Machine-learning estimates for known or invented materials

According to ML-r2SCAN+rVV10, amorphous Ti0.38Zr0.28Hf0.22Al0.12O1.94 (remark: a learned potential made the glass) has a Young's modulus of 136 GPa. According to ML-r2SCAN+rVV10, amorphous Si0.62Sr0.2B0.18O1.71 (remark: a learned potential made the glass) has a Young's modulus of 54 GPa. At the ML-r2SCAN+rVV10 level, amorphous Lu0.41Si0.34Nb0.25O1.92 (remark: a learned potential made the glass) shows a Young's modulus of 87 GPa. At the ML-r2SCAN+rVV10 level, amorphous In81Ga11Mg8 oxide (remark: a learned potential made the glass) shows a Young's modulus of 111 GPa. According to ML-r2SCAN+rVV10, amorphous Sn0.49In0.28Y0.18Zn0.05O1.72 (remark: a learned potential made the glass) has a Young's modulus of 118 GPa. According to ML-r2SCAN+rVV10, amorphous Si48P26Hf26 oxynitride with 21% N (remark: a learned potential made the glass) has a Young's modulus of 96 GPa. According to ML-r2SCAN+rVV10, amorphous SiSnLaOxNy (Si:Sn:La = 48:40:12, O:N = 82:18) (remark: a learned potential made the glass) has a Young's modulus of 91 GPa. At the ML-r2SCAN+rVV10 level, amorphous Si0.77Ba0.17B0.06O1.8 (remark: a learned potential made the glass) shows a Young's modulus of 53 GPa. At the ML-r2SCAN+rVV10 level, amorphous Ti0.69La0.31O1.845 (remark: a learned potential made the glass) shows a Young's modulus of 105 GPa. According to ML-r2SCAN+rVV10, amorphous Sn0.64Al0.36O1.82 (remark: a learned potential made the glass) has a Young's modulus of 145 GPa. At the ML-r2SCAN+rVV10 level, amorphous Ge0.64Ga0.2Hf0.16O1.9 (remark: a learned potential made the glass) shows a Young's modulus of 71 GPa. According to ML-r2SCAN+rVV10, amorphous Ta0.38Sn0.37Al0.25O2.065 (remark: a learned potential made the glass) has a Young's modulus of 119 GPa. According to ML-r2SCAN, amorphous Ti68Ca21W11 (remark: a learned potential made the glass; the modulus is about 15% above a fully relaxed glass's) has a Young's modulus of 54 GPa. According to ML-r2SCAN, amorphous C19Co16Fe65 (remark: a learned potential made the glass; the modulus is about 15% above a fully relaxed glass's) has a Young's modulus of 170 GPa. At the ML-r2SCAN+rVV10 level, amorphous Ge27Sn6Te49Se18 (remark: a learned potential made the glass) shows a Young's modulus of 21.4 GPa. According to ML-r2SCAN+rVV10, amorphous Ti86Si10Bi4 oxide (remark: a learned potential made the glass) has a Young's modulus of 112 GPa. According to ML-r2SCAN+rVV10, amorphous Si0.64Hf0.36O2 (remark: a learned potential made the glass) has a Young's modulus of 77 GPa. According to ML-r2SCAN+rVV10, amorphous Si67Hf28Zr5 oxide (remark: a learned potential made the glass) has a Young's modulus of 75 GPa. According to ML-r2SCAN+rVV10, amorphous Sb53Sn12Te35 (remark: a learned potential made the glass) has a Young's modulus of 27.5 GPa. At the ML-r2SCAN+rVV10 level, amorphous As5Ge29Mg29Se37 (remark: a learned potential made the glass) shows a Young's modulus of 49.2 GPa. At the ML-r2SCAN+rVV10 level, amorphous Ca69Sb31 (remark: a learned potential made the glass) shows a Young's modulus of 32.4 GPa. At the ML-r2SCAN+rVV10 level, amorphous B19La29Sb21Ti31 (remark: a learned potential made the glass) shows a Young's modulus of 62 GPa. According to ML-r2SCAN+rVV10, amorphous As31P47Se22 (remark: a learned potential made the glass) has a Young's modulus of 24.5 GPa. According to ML-r2SCAN+rVV10, amorphous Si0.8Zn0.11W0.09O1.98 (remark: a learned potential made the glass) has a Young's modulus of 57 GPa. According to ML-r2SCAN, amorphous Ca74Zr10Fe16 (remark: a learned potential made the glass; the modulus is about 15% above a fully relaxed glass's) has a Young's modulus of 20.6 GPa. At the ML-r2SCAN+rVV10 level, amorphous Te24W21Se55 (remark: a learned potential made the glass) shows a Young's modulus of 25.8 GPa. According to ML-r2SCAN+rVV10, amorphous P15Se85 (remark: a learned potential made the glass) has a Young's modulus of 12.7 GPa. According to ML-r2SCAN+rVV10, amorphous Si17Hf5Se78 (remark: a learned potential made the glass) has a Young's modulus of 13.2 GPa. At the ML-r2SCAN+rVV10 level, amorphous B41P30Si29 oxide (remark: a learned potential made the glass) shows a Young's modulus of 47.0 GPa. At the ML-r2SCAN+rVV10 level, amorphous Zr0.48Hf0.31La0.21O1.895 (remark: a learned potential made the glass) shows a Young's modulus of 124 GPa. According to ML-r2SCAN+rVV10, amorphous La0.59B0.31Te0.1O1.55 (remark: a learned potential made the glass) has a Young's modulus of 66 GPa. According to ML-r2SCAN, amorphous B12Fe73Zr15 (remark: a learned potential made the glass; the modulus is about 15% above a fully relaxed glass's) has a Young's modulus of 132 GPa.